ML estimates (not first-principles results):

Formula  Theory  Remark  ε(0)
a-B0.59La0.41Ox  ML-r2SCAN  a learned potential made the glass  13